Estimates, from a fitted model

ML-estimated coefficient of linear thermal expansion [ppm/K]:
As2.16Si5.84S8.1, 12
EuSr2P2, 15
B0.4Al0.6P, 3.7
VGe2HO6, 7.4
Co8S7.695Se0.405, 13
W2HoKO8, 10
Al4SiS4, 10
Ti3Ca3Te2O13, 11
Eu0.95Sr0.05O, 15
Sn4Co3, 13
CdBa2Ge2O7, 10
Cd4GeSe3, 9
N4GeC4, 12
F, 44
Mo2Co9S3O24, 11
Tb6TiO11, 9
SnTi3CN (P6_3/mmc), 9
PbCr2O4, 6.7
Mn0.8Zn0.2O, 11
Y2.01GeO4.35F1.65H0.43 (Pnma), 8
TmP0.95N0.05O4, 6.4
LiSi2S4, 16
I3Sn, 32
CrSe2 (Pa-3), 11
RbTbC2O6, 19
InGa3P4, 5.4
Mn2La2O7, 10
Zn3Al2Ge3O12, 6.3
Co4GaY6, 12
La2Li0.13Cu0.87O4, 13
SrCuSi2O6, 8
Na0.99Fe0.51Ni0.49O2, 11